Surrogate-model predictions for possibly hypothetical materials:

Compound, Symmetry, Case, Functional, Remark, Result
"a-ZrO2–Sb3Ir interface, with 4.5 interfacial O atoms per nm²", -, -, ML-DFT-r2SCAN, a learned potential made the glass; this method failed a lab check, gate electrode EWF 5.0 eV
non-crystalline Zr0.39Ba0.32Sc0.29O0.934N0.4, -, -, ML-r2SCAN+rVV10, a learned potential made the glass, formation energy per atom -2.9 eV per atom
keutschite (AgCu2AsS4), -, Au_{i} defect, "an ML model of the study of a defect (r2SCAN, against HSE06's band edges)", further charges may be stable, defect formation enthalpy at mid-gap E_F under the growth conditions most favourable to the defect 1.7 eV
bismuth (Bi), R-3m, dilute Mn solute, ML-r2SCAN+rVV10, -, E_sol relative to the pure solute element 1.0 eV